Estimates, from a fitted model

Columns: ML-estimated Debye characteristic temperature [K]; ML-estimated ΔH_f [eV/at.]; ML-estimated highest optical mode frequency [cm⁻¹]; ML-estimated compression modulus [GPa]
AlCoCrRuNi | 407, -0.26, 330, 189
Hf3Ga2 | 289, -0.49, 270, 126
Si4Rh | 503, -0.31, 450, 146
Au0.05Pd0.95S2 | 248, -0.25, 460, 42.1
SrGa0.83Mg0.17Ge | 276, -0.55, 280, 49.7
CdCo3C | 415, 0.08, 660, 183
Eu0.75Pr0.25 | 122, -0.09, 110, 12.9
Cr4SnAs2 | 324, -0.19, 300, 96
Li0.3Mg1.7As2O7 | 518, -2.12, 1000, 101
Ca9GaSb6P | 256, -1.08, 280, 43.7
HoCu2Al | 295, -0.41, 260, 97
Ca0.8Ho0.2 | 194, 0.01, 160, 20.5
Ba2Mn2CuAs2S2 | 264, -1.17, 280, 52
SmVNb | 187, 0.04, 260, 82
Mn2.61Be0.05B2Rh5 | 357, -0.42, 500, 214
Ge0.02Pd0.98 | 270, -0.04, 220, 192